Machine-learning estimates, not calculations

Calculations on P6<sub>3</sub>mc Ru<sub>7</sub>B<sub>3</sub>(0001) deposited on R-3m SnSb<sub>2</sub>Te<sub>4</sub>(0001) with surrogate r2SCAN+rVV10 (remark: this method failed a lab check: work of separation) yield an ideal work of separation of 2.77 J m⁻².
Calculations on P42/mnm IrO2(101) on I4122 CdAs2(100) with surrogate r2SCAN+rVV10 (remark: this method failed a lab check: work of separation) yield an ideal work of separation of 1.37 J m⁻².
With surrogate r2SCAN+rVV10, we obtain for C2/c NdNbO<sub>4</sub>(010) deposited on Cmcm InPO<sub>4</sub>(011) an ideal work of separation of 1.17 J m⁻².
Calculations on Pm-3m BaMoO<sub>3</sub>(100) deposited on Pnma LaAsTe(001) with surrogate r2SCAN+rVV10 (remark: this method failed a lab check: work of separation) yield an ideal work of separation of 1.6 J m⁻².